amorphous Ta35Zn31Al23Sb11 oxide by ML-DFT-r2SCAN (remark: a learned potential made the glass) → zero-frequency dielectric constant 14.3
amorphous Al86Zr14 oxide by ML-r2SCAN+rVV10 (remark: a learned potential made the glass) → Young's modulus E 157 GPa